# Learned estimates of DFT results for known or invented materials (not first-principles results)

Within ML-r2SCAN+D3, glassy Si–As–Te–Se (9 at.% Si, 36 at.% As, 24 at.% Te and 31 at.% Se) (remark: a learned potential made the glass) is found to have a form. energy of -0.03 eV per atom. glassy SiYSrOx (Si:Y:Sr = 59:33:8) was studied in ML-r2SCAN (remark: a learned potential made the glass), where its form. energy equals -3.26 eV per atom. glassy Si-Al-Ti-O-N (cation ratio Si:Al:Ti = 49:46:5, N/(N+O) = 0.35) was studied in ML-r2SCAN (remark: a learned potential made the glass), where its form. energy equals -2.29 eV per atom. glassy SiTaTiOx (Si:Ta:Ti = 71:23:6) was studied in ML-r2SCAN (remark: a learned potential made the glass), where its form. energy equals -2.94 eV per atom. glassy ScSiMgOx (Sc:Si:Mg = 54:36:10) was studied in ML-r2SCAN (remark: a learned potential made the glass), where its form. energy equals -3.32 eV per atom. glassy Ge–Si–As–Se (7 at.% Ge, 11 at.% Si, 34 at.% As and 48 at.% Se) was studied in ML-r2SCAN+D3 (remark: a learned potential made the glass), where its form. energy equals -0.12 eV per atom. Within ML-r2SCAN+D3, glassy Mo–Y–Ge–Se (25 at.% Mo, 25 at.% Y, 7 at.% Ge and 43 at.% Se) (remark: a learned potential made the glass) is found to have a form. energy of -1.46 eV per atom. amorphous Ge22Si19S59 was studied in ML-r2SCAN+D3 (remark: a learned potential made the glass), where its form. energy equals -0.43 eV per atom.